## a-Te-S-Hf (30 at.% S and 22 at.% Hf, balance Te)
ML-r²SCAN+rVV10 results
remark: a learned potential made the glass
mass density: 6.1 g/cm³

## amorphous La84Si16 oxynitride with 18% N
ML-r²SCAN+rVV10 results
remark: a learned potential made the glass
mass density: 5.9 g/cm³

## amorphous zirconium phosphorus hafnium oxide (Zr0.39P0.37Hf0.24O2.185)
ML-r²SCAN+rVV10 results
remark: a learned potential made the glass
mass density: 5.0 g/cm³

## amorphous La53B47
ML-r²SCAN results
remark: a learned potential made the glass
mass density: 5.8 g/cm³

## amorphous tin silicon indium zinc oxide (Sn0.69Si0.15In0.11Zn0.05O1.895)
ML-r²SCAN+rVV10 results
remark: a learned potential made the glass
mass density: 6.0 g/cm³

## a-Fe-Zr-N (13 at.% Zr and 11 at.% N, balance Fe)
ML-r²SCAN results
remark: a learned potential made the glass
mass density: 7.3 g/cm³

## amorphous hafnium aluminum silicon oxide (Hf0.59Al0.3Si0.11O1.85)
ML-r²SCAN+rVV10 results
remark: a learned potential made the glass
mass density: 7.2 g/cm³

## a-AlSiZrON (23.2 at.% Al, 10.4 at.% Si, 7.9 at.% Zr, 32.8 at.% O and 25.7 at.% N)
ML-r²SCAN+rVV10 results
remark: a learned potential made the glass
mass density: 3.6 g/cm³

## amorphous W47Ta53
ML-r²SCAN results
remark: a learned potential made the glass
mass density: 16.5 g/cm³

## a-LaSrON (26.2 at.% La, 21.4 at.% Sr, 35.6 at.% O and 16.8 at.% N)
ML-r²SCAN+rVV10 results
remark: a learned potential made the glass
mass density: 5.3 g/cm³

## amorphous Sc/La-doped Ga2O3 (14 cation % Sc and 3 cation % La)
ML-r²SCAN+rVV10 results
remark: a learned potential made the glass
mass density: 5.1 g/cm³

## W-Y metallic glass (29 at.% Y, balance W)
ML-r²SCAN results
remark: a learned potential made the glass
mass density: 12.6 g/cm³

## amorphous titanium niobium tungsten silicon oxide (Ti0.49Nb0.29W0.12Si0.1O2.265)
ML-r²SCAN+rVV10 results
remark: a learned potential made the glass
mass density: 4.2 g/cm³

## a-Te-Ga-As-Ta (16 at.% Ga, 13 at.% As and 8 at.% Ta, balance Te)
ML-r²SCAN+rVV10 results
remark: a learned potential made the glass
mass density: 5.7 g/cm³

## amorphous germanium zinc gallium oxide (Ge0.82Zn0.12Ga0.06O1.85)
ML-r²SCAN+rVV10 results
remark: a learned potential made the glass
mass density: 4.0 g/cm³

## amorphous tantalum bismuth aluminum tungsten oxide (Ta0.71Bi0.2Al0.05W0.04O2.27)
ML-r²SCAN+rVV10 results
remark: a learned potential made the glass
mass density: 7.6 g/cm³

## amorphous silicon strontium niobium oxide (Si0.54Sr0.23Nb0.23O1.885)
ML-r²SCAN+rVV10 results
remark: a learned potential made the glass
mass density: 3.4 g/cm³

## amorphous zirconium aluminum titanium oxide (Zr0.66Al0.31Ti0.03O1.845)
ML-r²SCAN+rVV10 results
remark: a learned potential made the glass
mass density: 4.9 g/cm³

## amorphous germanium zinc barium oxide (Ge0.75Zn0.18Ba0.07O1.75)
ML-r²SCAN+rVV10 results
remark: a learned potential made the glass
mass density: 4.4 g/cm³

## a-AlTeTiON (20.5 at.% Al, 11.7 at.% Te, 8 at.% Ti, 38.8 at.% O and 20.9 at.% N)
ML-r²SCAN+rVV10 results
remark: a learned potential made the glass
mass density: 4.2 g/cm³

## a-Nb-B-C (44 at.% B and 5 at.% C, balance Nb)
ML-r²SCAN results
remark: a learned potential made the glass
mass density: 7.2 g/cm³

## amorphous titanium hafnium tungsten tantalum oxide (Ti0.61Hf0.21W0.12Ta0.06O2.15)
ML-r²SCAN+rVV10 results
remark: a learned potential made the glass
mass density: 5.8 g/cm³

## amorphous Zr59Y21B20
ML-r²SCAN results
remark: a learned potential made the glass
mass density: 5.7 g/cm³

## amorphous Ge65Ti35 oxide
ML-r²SCAN+rVV10 results
remark: a learned potential made the glass
mass density: 3.7 g/cm³

## amorphous tellurium germanium aluminum oxide (Te0.36Ge0.34Al0.3O1.85)
ML-r²SCAN+rVV10 results
remark: a learned potential made the glass
mass density: 4.4 g/cm³

## amorphous tin zinc tungsten oxide (Sn0.49Zn0.33W0.18O1.85)
ML-r²SCAN+rVV10 results
remark: a learned potential made the glass
mass density: 6.5 g/cm³

## amorphous tantalum zirconium aluminum oxide (Ta0.56Zr0.26Al0.18O2.19)
ML-r²SCAN+rVV10 results
remark: a learned potential made the glass
mass density: 6.6 g/cm³

## amorphous aluminum zirconium lead oxide (Al0.58Zr0.36Pb0.06O1.65)
ML-r²SCAN+rVV10 results
remark: a learned potential made the glass
mass density: 4.5 g/cm³

## a-AlSiON (35.6 at.% Al, 4.4 at.% Si, 55.8 at.% O and 4.2 at.% N)
ML-r²SCAN+rVV10 results
remark: a learned potential made the glass
mass density: 3.1 g/cm³

## a-Te-S-Ge (27 at.% S and 24 at.% Ge, balance Te)
ML-r²SCAN+rVV10 results
remark: a learned potential made the glass
mass density: 4.6 g/cm³

## a-S-Se-As (36 at.% Se and 25 at.% As, balance S)
ML-r²SCAN+rVV10 results
remark: a learned potential made the glass
mass density: 3.5 g/cm³

## amorphous zirconium lanthanum oxide (Zr0.98La0.02O1.99)
ML-r²SCAN+rVV10 results
remark: a learned potential made the glass
mass density: 5.5 g/cm³